# Estimates from a network trained on simulations for possibly hypothetical materials

[ML-r2SCAN] In7Co6Cu3Rh4 (space group R-3m): bulk modulus B = 141 GPa